Estimates, from a fitted model

compound | ML-estimated band gap [eV]
SrAg1.6975Cu0.0525P2 (I4/mmm): 1.24
Cu12 P4 S13: 2.24
Na₀.₁Ag₁.₉In₂GeS₆: 2.33
Cu0.405Pd0.045Ag0.5InBr2: 1.75
Ba3Ta2Tl9Sb3Se17: 1.23
CoAgSe2: 0.42
Li2 Sn1 Sr1 Te4: 1.13
S4 Ta1: 1.13